the ZnF$_{2}$(100)–Sn(100) interface was studied in ML-r²SCAN+rVV10 (remark: this method failed a lab check), where its work of adhesion (at most twice the metal's surface energy) equals 0.308 J/m².

Within ML-r²SCAN+rVV10, the rock salt-type TaN(001)–Pt$_{3}$Sn(111) interface (remark: this method failed a lab check) is found to have a work of adhesion (at most twice the metal's surface energy) of 3.06 J/m².

Al(001) on B-ended Ta2B(001) (CuAl2 structure) was studied in ML-r²SCAN+rVV10 (remark: this method failed a lab check), where its work of adhesion (at most twice the metal's surface energy) equals 2.33 J/m².

Within ML-r²SCAN+rVV10, Ga(010) on BaF2(110) (fluorite structure) (remark: this method failed a lab check) is found to have a work of adhesion (at most twice the metal's surface energy) of 0.342 J/m².

the KCl(001)–W(110) interface was studied in ML-r²SCAN+rVV10 (remark: this method failed a lab check), where its work of adhesion (at most twice the metal's surface energy) equals 0.435 J/m².

the ScN(001)–Os(0001) interface was studied in ML-r²SCAN+rVV10 (remark: this method failed a lab check), where its work of adhesion (at most twice the metal's surface energy) equals 2.05 J/m².

Within ML-r²SCAN+rVV10, the NiSi(111)–Ni(111) interface (remark: this method failed a lab check) is found to have a work of adhesion (at most twice the metal's surface energy) of 3.86 J/m².

the MoSi$_{2}$(001)–Ca(111) interface was studied in ML-r²SCAN+rVV10 (remark: this method failed a lab check), where its work of adhesion (at most twice the metal's surface energy) equals 1.10 J/m².

Within ML-r²SCAN+rVV10, the Ru-terminated RuSi(111)–Ru(0001) interface (remark: this method failed a lab check) is found to have a work of adhesion (at most twice the metal's surface energy) of 4.33 J/m².

Within ML-r²SCAN+rVV10, the W$_{2}$C(111)–Cu$_{3}$Au(111) interface (remark: this method failed a lab check) is found to have a work of adhesion (at most twice the metal's surface energy) of 3.10 J/m².

Within ML-r²SCAN+rVV10, Ni(001) on NaF(110) (rock salt structure) (remark: this method failed a lab check) is found to have a work of adhesion (at most twice the metal's surface energy) of 0.75 J/m².

the PtSi(011)–Sn(100) interface was studied in ML-r²SCAN+rVV10 (remark: this method failed a lab check), where its work of adhesion (at most twice the metal's surface energy) equals 1.19 J/m².

Within ML-r²SCAN+rVV10, La(001) on Ta2O5(110) (B-type pentoxide structure) (remark: this method failed a lab check) is found to have a work of adhesion (at most twice the metal's surface energy) of 1.72 J/m².

the B-terminated ScB$_{2}$(11−21)–Zr(0001) interface was studied in ML-r²SCAN+rVV10 (remark: this method failed a lab check), where its work of adhesion (at most twice the metal's surface energy) equals 4.03 J/m².

the Ta$_{2}$O$_{5}$(110)–Ni(111) interface was studied in ML-r²SCAN+rVV10 (remark: this method failed a lab check), where its work of adhesion (at most twice the metal's surface energy) equals 1.39 J/m².

Ta(110) on NiSi2(111) (fluorite structure) was studied in ML-r²SCAN+rVV10 (remark: this method failed a lab check), where its work of adhesion (at most twice the metal's surface energy) equals 3.87 J/m².

Within ML-r²SCAN+rVV10, the MoO$_{2}$(100)–Pb(001) interface (remark: this method failed a lab check) is found to have a work of adhesion (at most twice the metal's surface energy) of 0.71 J/m².

Within ML-r²SCAN+rVV10, the V-terminated SrVO$_{3}$(001)–Ti(0001) interface (remark: this method failed a lab check) is found to have a work of adhesion (at most twice the metal's surface energy) of 4.16 J/m².

Within ML-r²SCAN+rVV10, the AlN(10−10)–V(110) interface (remark: this method failed a lab check) is found to have a work of adhesion (at most twice the metal's surface energy) of 3.29 J/m².

Within ML-r²SCAN+rVV10, the ThO$_{2}$(110)–Cd(0001) interface (remark: this method failed a lab check) is found to have a work of adhesion (at most twice the metal's surface energy) of 0.79 J/m².

Within ML-r²SCAN+rVV10, the Al-terminated Ti$_{2}$AlN(0001)–Rh(111) interface (remark: this method failed a lab check) is found to have a work of adhesion (at most twice the metal's surface energy) of 5.0 J/m².

Within ML-r²SCAN+rVV10, Ir(111) on Ni2B(101) (CuAl2 structure) (remark: this method failed a lab check) is found to have a work of adhesion (at most twice the metal's surface energy) of 4.72 J/m².

the baddeleyite-type HfO$_{2}$(111)–Zn(0001) interface was studied in ML-r²SCAN+rVV10 (remark: this method failed a lab check), where its work of adhesion (at most twice the metal's surface energy) equals 0.58 J/m².

Within ML-r²SCAN+rVV10, the diamond-type C(110)–V(110) interface (remark: this method failed a lab check) is found to have a work of adhesion (at most twice the metal's surface energy) of 5.7 J/m².